{"compound": "β-AlIn0.25Ga0.75O3/β-Al1.25In0.25Ga0.5O3 on β-Al0.25Ga1.75O3(−201)", "method": "an ML model of a dielectric-dependent hybrid + SOC", "remark": "this method failed a lab check", "valence band discontinuity ΔEv (positive if higher in β-AlIn0.25Ga0.75O3) [eV]": 0.07}
{"compound": "Y4Ge2N", "space_group": "I4/mmm", "method": "ML-r²SCAN+rVV10", "estimated band gap Eg [eV]": 0.00}
{"compound": "amorphous Al0.7Y0.3O1.5/InGaAs2 heterojunction", "method": "ML-r²SCAN with hybrid band edges", "remark": "a learned potential made the glass; this method failed a lab check", "electron tunneling barrier [eV]": 2.95}
{"compound": "KTaO3/Sr0.5Pb0.5HfO3 interface, pseudomorphic on Ca0.5Pb0.5SnO3(001)", "method": "an ML model of a dielectric-dependent hybrid + SOC", "remark": "this method failed a lab check", "conduction band discontinuity ΔEc (positive if higher in Sr0.5Pb0.5HfO3) [eV]": 1.29}
{"compound": "amorphous Ni58Si18Mo17B7", "method": "ML-r²SCAN", "remark": "a learned potential made the glass", "per-atom formation energy [eV per atom]": -0.19}
{"compound": "FePd", "space_group": "Imma", "system": "(001) surface", "method": "ML-r²SCAN", "surface energy per unit area [J/m^2]": 1.77}
{"compound": "Ba2Pt4AuP3", "space_group": "P-4m2", "method": "ML-r²SCAN", "plasma frequency [eV]": 4.00}
{"compound": "Ag3ScF7", "space_group": "Cm", "method": "ML-PBEsol+U", "remark": "without LO-TO splitting", "top zone-centre optical mode [cm⁻¹]": 482}